compound	space group	theory	conduction spin splitting coefficient α [eV Å]
Sc2PdTeSb2	Pm	ML-r2SCAN + spin-orbit coupling	0.1850
Ba3O4I2	C2/c	ML-r2SCAN + spin-orbit coupling	0.0000
Ca3Hf2SiO9	P-3m1	ML-r2SCAN + spin-orbit coupling	0.0000
TlPrP2Se6	Pmma	ML-r2SCAN + spin-orbit coupling	0.0000
GaAs3P2Pd2O16	P-1	ML-r2SCAN + spin-orbit coupling	0.0000
CsMgCl3	P4/mbm	ML-r2SCAN + spin-orbit coupling	0.0000
SnK2F8	Cm	ML-r2SCAN + spin-orbit coupling	0.0553
CsTl2Cl3	I4/mmm	ML-r2SCAN + spin-orbit coupling	0.0000
K2PbS3	Ibam	ML-r2SCAN + spin-orbit coupling	0.0000
Sr2BaF2Se2	C2/m	ML-r2SCAN + spin-orbit coupling	0.0000
LaBe3P3	Pnma	ML-r2SCAN + spin-orbit coupling	0.0000
CaSbSe2I	C2/m	ML-r2SCAN + spin-orbit coupling	0.0000
CdSc2S4 thiospinel	-	ML-r2SCAN + spin-orbit coupling	0.0000
KH	Fm-3m	ML-r2SCAN + spin-orbit coupling	0.0000
C12H9ClBr2S	P-1	ML-r2SCAN + spin-orbit coupling	0.0000
Ca3ZrTi2N6	C2/m	ML-r2SCAN + spin-orbit coupling	0.0000
AlGaSN4	Cccm	ML-r2SCAN + spin-orbit coupling	0.0000
K3LaV2O8	P-3m1	ML-r2SCAN + spin-orbit coupling	0.0000
Si7H5Cl2FY2O3	P-1	ML-r2SCAN + spin-orbit coupling	0.0000
LiBaBiS3	Pnma	ML-r2SCAN + spin-orbit coupling	0.0000
C11H11NO6	P-1	ML-r2SCAN + spin-orbit coupling	0.0000
LiKTiO3	P21/m	ML-r2SCAN + spin-orbit coupling	0.0000
NbH33C21S2N12	P1	ML-r2SCAN + spin-orbit coupling	0.0642
CoBr4	P21/c	ML-r2SCAN + spin-orbit coupling	0.0000